Machine-learning estimates for possibly hypothetical materials (not simulated directly)

* cubic Rb2NaAlH6 (Fm-3m, #225): ML-DFT (r2SCAN) predicted band gap 3.1 eV
* hexagonal HoMn6Sn6 (P6/mmm, #191): ML-DFT (r2SCAN) (remark: 4f levels left out) predicted band gap 0.0 eV